Crystal  Symmetry  System  Theory  Formation energy of the unrelaxed defect [eV]
ZrSi (zirconium monosilicide)  Pnma, #62  neutral Si monovacancy, μ_Si at the Si-rich limit  ML-r2SCAN meta-GGA  3.05
Ni5Al3  Cmmm, #65  neutral Al monovacancy, μ_Al at the Al-rich limit  ML-r2SCAN meta-GGA  3.00
Fe2O3 (ferric oxide)  Pbca, #61  neutral O monovacancy, μ_O at the O-rich limit  ML-r2SCAN meta-GGA  4.32
BaSnO3 (barium stannate)  P212121, #19  neutral O monovacancy, μ_O at the O-rich limit  ML-r2SCAN meta-GGA  4.34
URhAl  P-62m  neutral Rh vacancy, Rh-rich  ML-r2SCAN meta-GGA  3.20
Li6SnWS8  F-43m, #216  neutral Li monovacancy, μ_Li at the Li-rich limit  ML-r2SCAN meta-GGA  4.31
ordered In0.875Al0.125As  P-43m, #215  neutral In monovacancy, μ_In at the In-rich limit  ML-r2SCAN meta-GGA  4.26
Sr3Y(BO3)3  R-3  neutral Sr vacancy, Sr-rich  ML-r2SCAN meta-GGA  11.0
NaSb  P212121, #19  neutral Sb monovacancy, μ_Sb at the Sb-rich limit  ML-r2SCAN+rVV10  1.80
Y3FeC4  Immm, #71  neutral Fe monovacancy, μ_Fe at the Fe-rich limit  ML-r2SCAN meta-GGA  1.82
CaAgRhSn2  P4/nmm, #129  neutral Ca monovacancy, μ_Ca at the Ca-rich limit  ML-r2SCAN meta-GGA  3.28
CaFeIrAu2  I-4m2  neutral Fe vacancy, Fe-rich  ML-r2SCAN meta-GGA  1.27
SmRh3  Pm-3m, #221  neutral Rh monovacancy, μ_Rh at the Rh-rich limit  ML-r2SCAN meta-GGA  1.31
AmMn12P15Pt32  P4/mmm, #123  neutral Pt monovacancy, μ_Pt at the Pt-rich limit  ML-r2SCAN meta-GGA  0.86
Mn3W5  Cmmm, #65  neutral Mn monovacancy, μ_Mn at the Mn-rich limit  ML-r2SCAN meta-GGA  2.19
TiO2 (titanium dioxide)  Pm-3n, #223  neutral O monovacancy, μ_O at the O-rich limit  ML-r2SCAN meta-GGA  6.2
SrSb2B4O12  C2/c, #15  neutral B monovacancy, μ_B at the B-rich limit  ML-r2SCAN meta-GGA  10.9
Mo6Ca6C  Fd-3m, #227  neutral C monovacancy, μ_C at the C-rich limit  ML-r2SCAN meta-GGA  2.49
Ba3SrBi2O9  P-3  neutral O vacancy, O-rich  ML-r2SCAN meta-GGA  2.39
ordered ZnSe0.8S0.2  R3m, #160  neutral S monovacancy, μ_S at the S-rich limit  ML-r2SCAN+rVV10  4.56
YCuBi3O7  Iba2, #45  neutral O monovacancy, μ_O at the O-rich limit  ML-r2SCAN meta-GGA  3.20
BiBO3 (bismuth orthoborate)  Pcca, #54  neutral B monovacancy, μ_B at the B-rich limit  ML-r2SCAN meta-GGA  11.3
NbRh3  I4/mmm  neutral Rh vacancy, Rh-rich  ML-r2SCAN meta-GGA  2.54
CrTe6PS16  Cm, #8  neutral Cr monovacancy, μ_Cr at the Cr-rich limit  ML-r2SCAN meta-GGA  5.5